# Learned estimates of DFT results for known or invented materials

compound  symmetry  system  theory  remark  result
Ca15ScBO48Te15  P1, #1  -  ML-r²SCANh  -  estimated bandgap 4.27 eV
Ir (110)/1L MoSSe (S side down) contact  -  -  ML-r²SCAN+rVV10 with HSE06 band edges  this method failed a lab check  n-type SBH 0.74 eV
fcc Ac (111) on a hexagonal Sc2O2S (0001) substrate  -  -  ML-r²SCAN+rVV10  this method failed a lab check  W_sep 1.02 J/m2
non-crystalline S40Sb44Te16  -  -  ML-r²SCAN with HSE06's shift  a learned potential made the glass; this method failed a lab check  estimated optical gap E_opt from Tauc extrapolation 1.06 eV
Si3N4 (silicon nitride)  P63mc, #186  N vacancy defect  ML-HSE  further charges may be stable  (0/+1) charge transition level above the VBM 2.90 eV
LaGa2 on Si (001), with segregated Mo  -  -  ML-r²SCAN with HSE06 band edges  this method failed a lab check  n-type SBH 0.29 eV
tetragonal MoO2 (101)/orthorhombic GeS (100) interface  -  -  ML-r²SCAN+rVV10 with HSE06 band edges  this method failed a lab check  n-type SBH 0.59 eV
amorphous As44Ge14Se36Te6  -  -  an ML model of a learned potential  -  mass density 4.42 g/cm^3
Sc3Ge2  Cmme, #67  (001) slab  ML-r²SCAN  -  work function 3.12 eV
Zn3Ag2SiAs4  I41/a, #88  -  ML-r²SCAN+rVV10  -  estimated bandgap 0.11 eV
non-crystalline Ti0.59Si0.34Mg0.07O1.93  -  -  ML-r²SCAN  a learned potential made the glass  energy of formation (E_form) -2.93 eV atom⁻¹
a-Ge0.9Hf0.1O1.22N0.52/4H-SiC heterojunction  -  -  ML-r²SCAN with hybrid band edges  a learned potential made the glass; this method failed a lab check  conduction-band offset ΔEc (Ge0.9Hf0.1O1.22N0.52 relative to 4H-SiC) -0.15 eV
Mo7Ta2Sc3C10  Pm-3m, #221  (100) slab  ML-GGA-PBEsol  -  surface energy σ 1.81 J/m2
CaP2O6 (calcium metaphosphate)  Cc, #9  N at the O position  ML-r²SCAN with HSE06 band edges  further charges may be stable  (−1/0) charge transition level above the VBM 2.54 eV
Co5Cr5Te3Se2O30  P-1, #2  -  ML-r²SCAN+U+rVV10  -  shear modulus 74 GPa
non-crystalline Zn0.46Si0.42Ge0.12O1.54  -  -  ML-r²SCAN+rVV10  a learned potential made the glass  elastic modulus (E) 72 GPa
non-crystalline In4S6Te90  -  -  ML-r²SCAN with HSE06's shift  a learned potential made the glass; this method failed a lab check  estimated optical gap E_opt from Tauc extrapolation 0.51 eV
Zr3La4O12  P1, #1  -  ML-r²SCAN  -  conduction-band effective mass 2.9 m₀
CoGa on H-terminated diamond (001)  -  -  ML-r²SCAN  -  interface energy 1.29 J/m2
non-crystalline Te0.82Ge0.18O2  -  -  ML-r²SCAN+rVV10  a learned potential made the glass  mass density 5.39 g/cm^3
SnMgS2  Pnma, #62  Pd at the S position  ML-HSE  further charges may be stable  (0/+1) charge transition level above the VBM 0.65 eV
rhombohedral Bi2GeTe4 (0001) covered by orthorhombic BaPbO3 (121)  -  -  ML-r²SCAN+rVV10 with HSE06 band edges  -  barrier height for holes going from BaPbO3 to Bi2GeTe4 -1.30 eV
Na7La2Nd7SiPd8O27  P-1, #2  O vacancy defect  ML-DD-RSH-CAM  further charges may be stable; 4f levels left out  (0/+1) charge transition level above the VBM 1.77 eV
Pt2SbS4  I41/a, #88  -  ML-r²SCAN  -  intraband plasma frequency 2.10 eV
non-crystalline Si0.55B0.39Zr0.06O1.805  -  -  ML-r²SCAN with HSE06's shift  a learned potential made the glass; this method failed a lab check  estimated optical gap E_opt from Tauc extrapolation 6.48 eV
KOsH2Cl8  P-1  -  ML-r²SCAN+rVV10  -  E_form -0.94 eV atom⁻¹
Zn4La5  C2/m, #12  -  ML-r²SCAN  -  E_form -0.24 eV atom⁻¹
Hf2AgTbN4  P-3m1, #164  (01-12) slab  ML-r²SCAN  4f levels left out  E_vac − E_VBM 4.17 eV
MoPt2Si3 on Si (110)  -  -  ML-r²SCAN with HSE06 band edges  this method failed a lab check  n-type SBH 0.69 eV
Sr3ZnSe4  Cmmm  -  ML-r²SCAN+rVV10  -  B0 47.4 GPa
Ti5Ge3 on In2AsP (001)  -  -  ML-r²SCAN  -  interface energy 0.06 J/m2
AlGa4IrY  P4/mmm, #123  -  ML-r²SCAN  -  intraband plasma frequency 5.18 eV